## KTaO3/LaAl0.5Y0.5O3 on Ba0.5Sr0.5HfO3(001)
an ML model of a dielectric-dependent hybrid + SOC results
remark: this method failed a lab check
conduction band offset E$_c$(second layer) − E$_c$(first layer): 2.84 eV

## β-AlGa$_{0.75}$In$_{0.25}$O$_3$/β-Ga$_{0.5}$Al$_{1.5}$O$_3$ heterojunction, (010) orientation, at the in-plane lattice constant of β-Al$_{0.25}$In$_{0.25}$Ga$_{1.5}$O$_3$
an ML model of a dielectric-dependent hybrid + SOC results
remark: this method failed a lab check
conduction band offset E$_c$(second layer) − E$_c$(first layer): 0.80 eV

## LaSc$_{0.25}$Al$_{0.75}$O$_3$/Ba$_{0.5}$Sr$_{0.5}$Hf$_{0.25}$Ti$_{0.75}$O$_3$ heterojunction, (001) orientation, at the in-plane lattice constant of LaScO$_3$
an ML model of a dielectric-dependent hybrid + SOC results
remark: this method failed a lab check
conduction band offset E$_c$(second layer) − E$_c$(first layer): -2.26 eV

## KNb$_{0.75}$Ta$_{0.25}$O$_3$/YScO$_3$ heterojunction, (001) orientation, at the in-plane lattice constant of BiScO$_3$
an ML model of a dielectric-dependent hybrid + SOC results
remark: this method failed a lab check
conduction band offset E$_c$(second layer) − E$_c$(first layer): 3.34 eV